Machine-learning estimates, not calculations

corundum (alumina), N-Ge pair (Nᵢ–Ge_Al) by ML-predicted HSE06 (remark: shallow levels aren't counted) → transition level below conduction band (+2/+1) 5.79 eV
gallium arsenide (GaAs) (F4̄3m, No. 216), vanadium diffusing interstitially, zinc-blende, singly positive by surrogate HSE06 → migration barrier 0.94 eV
IGZO (InGaZnO₄) (P2/m, No. 10), Si-Re pair (Si_Ga–Re_In), ordered alloy structure by ML-estimated HSE06 → binding energy (positive if they attract) (Re_In(+4) + Si_Ga(+1) → Re_In–Si_Ga(+5)) -1.07 eV
2H-MoS2 (P63/mmc), Al on Mo's site next to Ti on Mo's site by ML-predicted HSE06 → binding energy (positive if they attract) (Al_Mo(-1) + Ti_Mo(-1) → Al_Mo–Ti_Mo(-2)) -0.04 eV
diamond cubic Si (Fd-3m), Ag on Si's site next to interstitial Si by ML-predicted HSE06 → binding energy (positive if they attract) (Ag_Si(0) + Si_i(+1) → Ag_Si–Si_i(+1)) 3.14 eV
lanthanum oxide (La₂O₃) (P3̄m1, No. 164), La-vacancy-assisted migration of La-site Cu, hexagonal, net charge -5 by ML-r2SCAN → migration barrier 1.32 eV
ceria (CeO2) (Fm-3m), In on Ce's site next to Ti on Ce's site by ML-HSE06 → binding energy (positive if they attract) (In_Ce(+1) + Ti_Ce(+1) → In_Ce–Ti_Ce(+2)) 0.66 eV
HZO (HfZrO₄) (Pc, No. 7), Ti-Sr pair (Ti_Hf–Sr_Hf), ordered alloy structure by ML-estimated HSE06 (remark: shallow levels aren't counted) → transition level below conduction band (0/-2) 4.22 eV
zincblende gallium antimonide, vacancy-S pair (V_Ga–S_Sb) by ML-estimated HSE06 → binding energy (positive if they attract) (S_Sb(+1) + v_Ga(-2) → S_Sb–v_Ga(-1)) 1.01 eV
alpha-quartz silica (P3₂21, No. 154), P-Mg pair (P_O–Mg_Si) by estimated HSE06 (remark: shallow levels aren't counted) → transition level above valence band (-2/-3) 6.13 eV
germanium dioxide (GeO₂) (P3₁21, No. 152), C diffusing interstitially, α-quartz, doubly positive by ML-r2SCAN → migration barrier 1.33 eV
cubic scandium oxide (Ia3̄, No. 206), vacancy-Li pair (V_Sc–Li_Sc) by estimated HSE06 (remark: shallow levels aren't counted) → transition level above valence band (-1/-2) 1.8 eV